Formula, Symmetry, Case, Functional, Remark, Transition level ε(-1/0) measured from the VBM [eV]
SrGaSnH, P3m1, Nb on Sn's site, ML-HSE06, further charges may be stable, 0.60
Ti2Ir2BiAs, Pm, C_As, ML-HSE06, further charges may be stable, 0.24
magnesium orthotitanate, Fd-3m, Ti_Mg, ML-HSE06, further charges may be stable, 5.49
AlGa3PN3, P1, Ga_N, ML-HSE06, further charges may be stable, 2.32
Y3GaO6, R-3, Y_Ga, ML-DD-RSH-CAM, further charges may be stable, 6.67
ZnMoTeO6, P2_12_12, N_O, ML-DD-RSH-CAM, further charges may be stable, 1.95
Y3Sc5O12, Ia-3d, Mg_Y, ML-r2SCAN with HSE06 band edges, further charges may be stable, 1.07
Ca4CuP3, P63/mmc, interstitial P, ML-r2SCAN with HSE06 band edges, further charges may be stable, 0.35
gallium(III) phosphide, F-43m, Sc_Ga, ML-HSE06, further charges may be stable, 2.27
barium monoxide, Fm-3m, N_O, ML-r2SCAN with HSE06 band edges, further charges may be stable, 2.18
SrNd2Se4, I-42d, Mg_Nd, ML-r2SCAN+rVV10 with HSE06 band edges, further charges may be stable; 4f levels left out, 0.27
FrSeF6, R-3m, F vacancy, ML-HSE06, further charges may be stable, 2.24
Na3TaSe4, I-43m, Va_Ta, ML-DD-RSH-CAM, further charges may be stable, 1.59
Ag2CdSiSe4, I-4, Va_Ag, ML-HSE06, further charges may be stable, 0.05
silver aluminum oxide, R-3m, N_O, ML-DD-RSH-CAM, further charges may be stable, 1.64
Zn2ZrTiO6, Fm-3m, Ti_Zr, ML-DD-RSH-CAM, further charges may be stable, 4.36